{"compound": "hexagonal MnRu4CoSi2", "space_group": "P-6m2, no. 187", "method": "ML-r2SCAN", "volume [Å³/atom]": 12.8}